Estimates, from a fitted model

We take the ML-estimated elastic constant C12 of ordered K0.4Na0.6I to be 6.8 GPa.